Calculated results with some random noise added

wurtzite aluminium nitride, vacancy on the nitrogen sublattice neighboring calcium incorporated on the aluminum sublattice by approximate HSE => binding energy for neutral defects (energy released on pairing) 4.92 eV
wurtzite GaN [P63mc], Si on Ga's site next to a vacancy of N by approximate HSE (remark: Si_Ga–v_N(+4) may not be converged) => (4+/2+) charge transition level below the CBM 2.98 eV
hafnium dioxide [Pca2$_1$, No. 29], interstitial carbon (C$_{\mathrm{i}}$) diffusion, polar orthorhombic, +4 charge state by approximate r²SCAN => ΔE$_m$ ([0 0 1] direction) 0.34 eV
ordered Hf$_{0.5}$Zr$_{0.5}$O$_2$ [Pc, No. 7], vacancy on the oxygen sublattice neighboring aluminum incorporated on the hafnium sublattice, an ordered alloy by approximate HSE => (2+/+) charge transition level below the CBM 5.1 eV
4H-carborundum [P6$_3$mc, No. 186], silicon antisite on the carbon site neighboring sulfur incorporated on the carbon sublattice by approximate HSE => binding energy for (S$_{\mathrm{C}}$-Si$_{\mathrm{C}}$)$^{•}$ formed from S$_{\mathrm{C}}^{•}$ + Si$_{\mathrm{C}}^{×}$ (energy released on pairing) 0.31 eV
diamond cubic elemental silicon, hydrogen interstitial defect neighboring a substitutional tin impurity by approximate HSE => binding energy for (Sn$_{\mathrm{Si}}$-H$_{\mathrm{i}}$)′ formed from Sn$_{\mathrm{Si}}^{×}$ + H$_{\mathrm{i}}$′ (energy released on pairing) 0.21 eV
beryllia [P6$_3$mc, No. 186], diffusion of beryllium-site titanium via beryllium vacancies, wurtzite, neutral by approximate r²SCAN => migration barrier within the (0 0 1) plane 2.11 eV
theta-aluminium oxide, fluorine incorporated on the oxygen sublattice neighboring fluorine incorporated on the oxygen sublattice by approximate HSE => binding energy for (F$_{\mathrm{O}}$-F$_{\mathrm{O}}$)′′ formed from F$_{\mathrm{O}}$′ + F$_{\mathrm{O}}$′ (energy released on pairing) 0.63 eV
hafnium orthosilicate [I4$_1$/amd, No. 141], nitrogen incorporated on the oxygen sublattice neighboring fluorine incorporated on the oxygen sublattice by approximate HSE (remark: the host may rearrange around F_O–N_O(-2); the host may rearrange around F_O(-1)) => binding energy for (F$_{\mathrm{O}}$-N$_{\mathrm{O}}$)′′ formed from F$_{\mathrm{O}}$′ + N$_{\mathrm{O}}$′ (energy released on pairing) 0.03 eV
magnesia [Fm$\bar{3}$m, No. 225], vacancy on the oxygen sublattice neighboring a vacancy on the magnesium sublattice by approximate HSE => binding energy for (V$_{\mathrm{Mg}}$-V$_{\mathrm{O}}$)′′ formed from V$_{\mathrm{Mg}}$′′ + V$_{\mathrm{O}}^{×}$ (energy released on pairing) 0.47 eV
β-gallia, magnesium incorporated on the gallium sublattice neighboring indium incorporated on the gallium sublattice by approximate HSE => binding energy for (In$_{\mathrm{Ga}}$-Mg$_{\mathrm{Ga}}$)$^{•}$ formed from In$_{\mathrm{Ga}}^{×}$ + Mg$_{\mathrm{Ga}}^{•}$ (energy released on pairing) 0.26 eV
gallium(III) phosphide [F$\bar{4}$3m, No. 216], interstitial potassium (K$_{\mathrm{i}}$) diffusion, zinc-blende, +1 charge state by approximate HSE => E$_m$ (3D) 0.86 eV